Estimates from a network trained on simulations (not first-principles results):

Calculations on the cubic AlP(110)/orthorhombic PbBi₂S₄(001) interface with ML-r2SCAN+rVV10 with HSE06 band edges yield a valence offset (film less substrate) of 0.21 eV.
Calculations on R-3c InF3(0001) on P-31m CaSb2O6(10-11) with ML-r2SCAN+rVV10 with HSE06 band edges yield a valence offset (film less substrate) of -1.82 eV.
With ML-r2SCAN+rVV10 with HSE06 band edges, we obtain for Fm-3m NaF(100) on Ia-3 La2O3(110) a valence offset (film less substrate) of -3.25 eV.
Calculations on P4/nmm CaHCl(001) on Fd-3m Ge(100), fit 2 with ML-r2SCAN+rVV10 with HSE06 band edges yield a valence offset (film less substrate) of -2.82 eV.
With ML-r2SCAN+rVV10 with HSE06 band edges, we obtain for the orthorhombic Sr₂Si(001)/GaSe(0001) [P6̄m2] interface a valence offset (film less substrate) of 1.43 eV.
With ML-r2SCAN+rVV10 with HSE06 band edges, we obtain for Pnma BaCl2(001) on C2/m MgV2O6(001) a valence offset (film less substrate) of 0.26 eV.
Calculations on the cubic Y₂O₃(110)/orthorhombic Cs₂P₃(100) interface with ML-r2SCAN+rVV10 with HSE06 band edges yield a valence offset (film less substrate) of -2.93 eV.
With ML-r2SCAN+rVV10 with HSE06 band edges, we obtain for the tetragonal Bi₂O₂Se(103)/tetragonal KInTe₂(110) interface, coincidence cell 2 a valence offset (film less substrate) of -0.81 eV.
Calculations on the orthorhombic GdAlO₃(001)/orthorhombic Gd₃GaO₆(110) interface with ML-r2SCAN+rVV10 with HSE06 band edges (remark: 4f levels left out) yield a valence offset (film less substrate) of -0.06 eV.
Calculations on the cubic NaF(100)/hexagonal TlInS₂(0001) interface with ML-r2SCAN+rVV10 with HSE06 band edges yield a valence offset (film less substrate) of -4.40 eV.
With ML-r2SCAN+rVV10 with HSE06 band edges, we obtain for the cubic PrN(100)/tetragonal CuGaSe₂(110) interface (remark: 4f levels left out) a valence offset (film less substrate) of -0.08 eV.
With ML-r2SCAN+rVV10 with HSE06 band edges, we obtain for the rhombohedral B₆P(011̄2)/orthorhombic PdF₄(110) interface a valence offset (film less substrate) of 0.61 eV.
With ML-r2SCAN+rVV10 with HSE06 band edges, we obtain for the monoclinic Ga₂O₃(100)/orthorhombic InVO₄(001) interface a valence offset (film less substrate) of -0.22 eV.
With ML-r2SCAN+rVV10 with HSE06 band edges, we obtain for Pm-3m SrTiO3(100) on P-4m2 Si3Ge(110) [diamond structure (100)] a valence offset (film less substrate) of -2.77 eV.
Calculations on the rhombohedral Ba₃V₂O₈(0001)/tetragonal SrWO₄(112) interface with ML-r2SCAN+rVV10 with HSE06 band edges yield a valence offset (film less substrate) of 0.81 eV.
With ML-r2SCAN+rVV10 with HSE06 band edges, we obtain for P-421m AgYTe2(001) on P212121 BeO2H2(001) a valence offset (film less substrate) of 4.44 eV.
Calculations on C2/m Ga2O3(100) on P4/mmm Ca3BN3(110) with ML-r2SCAN+rVV10 with HSE06 band edges yield a valence offset (film less substrate) of -3.60 eV.
Calculations on the cubic LiF(100)/tetragonal Sr₄As₂O(001) interface with ML-r2SCAN+rVV10 with HSE06 band edges yield a valence offset (film less substrate) of -6.18 eV.
With ML-r2SCAN+rVV10 with HSE06 band edges, we obtain for the cubic Ge(110)/cubic KMnF₃(111) interface a valence offset (film less substrate) of 2.40 eV.
Calculations on R-3m Ba3Nb2O8(0001) on I4/mmm KAgO(101) with ML-r2SCAN+rVV10 with HSE06 band edges yield a valence offset (film less substrate) of -1.82 eV.
With ML-r2SCAN+rVV10 with HSE06 band edges, we obtain for the cubic Gd₂O₃(110)/orthorhombic BaCO₃(101) interface, coincidence cell 2 (remark: 4f levels left out) a valence offset (film less substrate) of 0.86 eV.
With ML-r2SCAN+rVV10 with HSE06 band edges, we obtain for the cubic MgSe(100)/cubic Si(110) interface, coincidence cell 4 a valence offset (film less substrate) of -1.67 eV.
Calculations on Fd-3m La2Zr2O7(110) on Ia-3 Dy2O3(110) with ML-r2SCAN+rVV10 with HSE06 band edges (remark: 4f levels left out) yield a valence offset (film less substrate) of -0.23 eV.
Calculations on the monoclinic NdB₃O₆(101̄)/orthorhombic Bi₂TeO₆(010) interface with ML-r2SCAN+rVV10 with HSE06 band edges (remark: 4f levels left out) yield a valence offset (film less substrate) of -0.12 eV.
Calculations on the orthorhombic LaGaO₃(100)/monoclinic As₂Te₃(001) interface, coincidence cell 2 with ML-r2SCAN+rVV10 with HSE06 band edges yield a valence offset (film less substrate) of -2.81 eV.
With ML-r2SCAN+rVV10 with HSE06 band edges, we obtain for the cubic Rb₂Se(111)/tetragonal SnO₂(101) interface, coincidence cell 2 a valence offset (film less substrate) of 2.61 eV.
With ML-r2SCAN+rVV10 with HSE06 band edges, we obtain for Fm-3m PbSe(100) on Pm-3m SrZrO3(100) a valence offset (film less substrate) of 2.36 eV.
With ML-r2SCAN+rVV10 with HSE06 band edges, we obtain for the cubic Y₃Al₅O₁₂(100)/tetragonal AlGaAs₂(100) [zincblende (110)] interface, coincidence cell 2 a valence offset (film less substrate) of -3.50 eV.
With ML-r2SCAN+rVV10 with HSE06 band edges, we obtain for the cubic ZnTe(110)/trigonal Si₃N₄(101̄0) interface a valence offset (film less substrate) of 1.54 eV.
With ML-r2SCAN+rVV10 with HSE06 band edges, we obtain for Ima2 Sr2In2O5(100) on Ibam SiSe2(010) a valence offset (film less substrate) of 1.10 eV.
With ML-r2SCAN+rVV10 with HSE06 band edges, we obtain for the trigonal Cs₂PtC₂(101̄0)/cubic SnTe(110) interface a valence offset (film less substrate) of 0.52 eV.
With ML-r2SCAN+rVV10 with HSE06 band edges, we obtain for Fm-3m LiF(100) on I-4 Cu2ZnSnS4(001), fit 3 a valence offset (film less substrate) of -4.90 eV.